Estimates, from a fitted model

# ML-estimated forbidden gap [eV]; ML-estimated volume per atom [Å³]; ML-estimated highest Raman-active frequency [cm-1]
Cu0.1065Tl0.0435Bi2Se3 is 0.62, 28.3, 180
CaCe2S3.4O0.6 is 2.20, 22.8, 387
trigonal AsLi2Se3 (#150) is 1.58, 22.0, 363
Cs1.2Rb0.8B7H5O14 is 6.59, 11.75, 2764
BaSm2Pd0.8Pt0.2O5 is 2.40, 14.49, 673
Br6Cs2LaLi is 5.89, 35.6, 202
K2Ga3Cu0.8Ag0.2Se6 is 1.74, 26.5, 287
Sn0.02SiS3Pb0.98 is 2.56, 23.6, 643